ML-r2SCAN+rVV10 gives BaScBePdSe6 in Cc, No. 9 an E_form of -1.18 eV per atom.

ML-r2SCAN+U gives Ac2MnO4 in I4/mmm, No. 139 a modulus of elasticity in shear of 62 GPa.

ML-r2SCAN+rVV10 predicts that the cubic C (111)/cubic LiI (100) interface, fit 2 (remark: this method failed a lab check) has an ideal work of separation (W_sep) of 0.87 J/m2.

ML-r²SCAN gives HfTi2Al4P4 in Pm, No. 6 a modulus of elasticity in shear of 66 GPa.

ML-r²SCAN predicts that the (011) facet of Y4Ni3Au in Pmm2, No. 25 has a work function of 3.06 eV.

ML-r2SCAN+rVV10 predicts that the rhombohedral Ti5Al2C3 (0001)/cubic ZnSe (111)A interface, fit 3 (remark: this method failed a lab check) has an ideal work of separation (W_sep) of 2.52 J/m2.

ML-GW (G0W0 from r2SCAN) predicts that Cs8SrCaW4ReO20(AsO4) in P1 has a predicted energy band gap of 5.84 eV.

ML-r2SCAN with hybrid band edges gives the Hf2Ag2O5–single-layer MoS2 interface (remark: a learned potential made the glass; this method failed a lab check) a conduction band offset (CBO, Hf2Ag2O5 relative to MoS2) of 1.46 eV.

ML-r2SCAN with HSE06's shift predicts that amorphous Zr0.61Sc0.39O0.637N0.779 (remark: a learned potential made the glass; this method failed a lab check) has a predicted Tauc band gap of 2.98 eV.

ML-HSE06 gives the (010) facet of La3Sc2AlO9 in C2/c, No. 15 (from the bulk band edges) an IP of 5.48 eV.

ML-HSE06+SOC predicts that the In0.5625Al0.0625Ga0.375As–In0.0625Al0.25Ga0.6875As heterointerface on a (001) GaAs substrate (remark: this method failed a lab check) has a conduction-band edge of In0.0625Al0.25Ga0.6875As above that of In0.5625Al0.0625Ga0.375As of 0.50 eV.

ML-r²SCAN gives Br solute in Pt at 650 K a free energy of grain boundary segregation of -0.98 eV.

ML-GGA-PBEsol gives TiV4Si3 in I4/mcm, No. 140 a modulus of elasticity in shear of 110 GPa.

ML-r²SCAN predicts that Li2ZnSe2 in Ibam, No. 72 has a clamped-ion permittivity ε∞ computed with the r2SCAN functional of 4.97.

ML-r2SCAN+rVV10 with HSE06 band edges predicts that the Ag (111)/single-layer ZrS2 contact (remark: this method failed a lab check) has a φBn of 0.29 eV.

ML-r²SCAN gives CaCoTaN in P4/nmm, No. 129 an E_form of -0.76 eV per atom.

ML-r2SCAN+rVV10 predicts that amorphous Zr65Te6S29 (remark: a learned potential made the glass) has a density ρ of 6.11 g cm⁻³.

ML-HSE06 gives Sr9Sn3O2 in P-3m1 a predicted energy band gap of 0.29 eV.

ML-r²SCAN gives La8Zr9Sc15Al3Ga5 in I-4m2 an E_form of -0.23 eV per atom.

ML-r2SCAN+D3 gives amorphous Sb11S10Se79 (remark: a learned potential made the glass) a predicted E_gap (excl. tail states) of 1.36 eV.

ML-r2SCAN+rVV10 gives bilayer YS3 (remark: this method failed a lab check) a work of adhesion (Wad) of 0.328 J/m2.

ML-r²SCAN gives CrY on amorphous HfSiO4 (remark: a learned potential made the glass; this method failed a lab check) an effective gate work function φm,eff of 3.70 eV.

ML-DD-RSH-CAM with spin-orbit coupling gives Mg2V2O7 in C2/c, No. 15 a predicted energy band gap of 6.85 eV.

ML-r2SCAN+rVV10 predicts that amorphous Sb8Se76S16 (remark: a learned potential made the glass) has a Young's modulus of 12.3 GPa.

ML-r²SCAN gives TiInZn2 in Cmcm, No. 63 a compression modulus of 97 GPa.

ML-r²SCAN predicts that Ba15Al4Ga6Sn15 in P4/mmm, No. 123 has an E_form of -0.65 eV per atom.

ML-HSE06 with spin-orbit coupling where it matters, over all directions predicts that KSnF3 in R3c, No. 161 has an electron effective mass m* of 1.09 m_0.

an ML model of the study of adsorption in HSE06+D4 (starting from r2SCAN's structures) predicts that the (001) facet of AgIn3P2Te2 in P-4m2, No. 115 has an adsorption energy of fluorine from HSE06 with the D4 dispersion correction of 0.98 eV.

ML-r²SCAN gives Zr2NbZn8Au in P4mm an E_form of -0.23 eV per atom.

ML-HSE06, on the structure from r2SCAN+U predicts that Cr5O12 in Pbcn, No. 60 has an optical dielectric constant of 4.67.

ML-r2SCAN+rVV10 with HSE06 band edges gives cubic YH2 (110) on SnSe (100) [Pnma] (remark: this method failed a lab check) a φBn of -0.19 eV.

ML-r²SCAN predicts that Te solute in Al at 500 K has a free energy of grain boundary segregation of -1.09 eV.